Estimates from a network trained on simulations (not simulated directly)

Formula & Symmetry & Method & High-frequency dielectric constant \\
\hline
Bi$_{23}$Ge$_2$LuO$_{40}$ & P1, no. 1 & ML-DFT-HSE06 & 5.12 \\